Estimates, from a fitted model

For each compound: ML-estimated stiffness coefficient C44 [GPa]; ML-estimated Debye temperature [kelvins]; ML-estimated melting temperature [K]; ML-estimated volume per atom [Å³]; ML-estimated total thermal conductivity [W/(m K)]
Sn0.94Ge0.06 (space group Fd-3m) is 27.1 212 572 33 4.09
K3YHg3F12 is 10.5 219 872 16.1 0.74
Hf2SBr6 is 5.8 132 884 30 1.39
tetragonal Li5GaSi2 (space group No. 140) is 29.1 487 1093 16.3 2.67
In0.9Tl0.1N is 55 364 1460 15.5 21.0
Ni0.79Fe0.21O is 87 560 1961 9.4 14.0
elpasolite Cs2NaBiBr6 is 8.2 137 895 37 0.321
Al0.8Ni1.58Co4.74W0.88 is 127 447 1489 11.5 15.9